Sb8O8BrCl3F4 [Pm] was studied in ML-HSE06, where its predicted bandgap energy equals 3.87 eV.

Within ML-r2SCAN, the (001) surface plane of CeCoOSe2 [C2/m] is found to have an electron work function of 5.43 eV.

HfB2 on Ga2AsP(001) was studied in ML-r2SCAN, where its γ_int equals 1.69 J/m².

Sc2O3(110) on top of InN(11-20), lattice match 4 was studied in ML-r²SCAN+rVV10 (remark: this method failed a lab check), where its ideal work of separation equals 1.32 J/m².

Within ML-HSE06, amorphous Si9Se91 (remark: a learned potential made the glass) is found to have a predicted bandgap without tail states of 2.34 eV.

Li5Mn4InTe3Se5 [Pc] was studied in ML-HSE06 with spin-orbit coupling where it matters, averaged at 300 K, over all directions, where its average hole effective mass (HSE06) equals 1.30 m_e.

Within ML-r²SCAN+U, Zn7BaW8O32 [C2] is found to have a formation energy per atom of -2.14 eV/atom.

Within ML-r²SCAN+rVV10, amorphous N oxynitride with 75% N (remark: a learned potential made the glass) is found to have a mass density of 3.24 g/cm³.

Zn5Co2Ru3 [P321] was studied in ML-r2SCAN, where its formation energy per atom equals 0.03 eV/atom.

Within ML-r2SCAN, Y12Mg4Zn10Ag2Au3 [R-3m] is found to have a bulk modulus B_0 of 68 GPa.

Within ML-r2SCAN, YPt2 on N-terminated diamond(001) is found to have a γ_int of 2.89 J/m².

Within ML-r²SCAN+rVV10, CaB4S7 [Pmn2_1] is found to have a hole effective mass m_h* of 1.74 m_e.

Within ML-r²SCAN+rVV10 with HSE06 band edges, a vacancy on the Ga sublattice in Sr2Tb3In2GaS11 [Cmc2_1] (in the growth environment that most promotes this defect) (remark: further charges may be stable) is found to have an energy of defect formation with the Fermi level at the gap centre of 1.87 eV.

SrO(100) on top of Al4C3(0001) was studied in ML-r²SCAN+rVV10 (remark: this method failed a lab check), where its ideal work of separation equals 0.83 J/m².

Within ML-r2SCAN, the (041) surface plane of ordered Si0.125Sn0.875S2 [Cmcm] (from the bulk band edges) is found to have an IP of 6.57 eV.

Within ML-r2SCAN, a Cd3Sn/a-ZrO2 gate stack (remark: a learned potential made the glass) is found to have an unrelaxed W_sep of 0.50 J/m².